Surrogate-model predictions

| formula | case | functional | result |
|---|---|---|---|
| zinc-blende GaAs | Ca_Ga-Se_As pair | ML-HSE06 | pair binding energy for a Fermi level at mid-gap 0.66 eV |
| polar orthorhombic HfO2 | Au in interstitial configuration in charge state +1 | ML-estimated HSE06 | rate-limiting migration barrier 1.23 eV |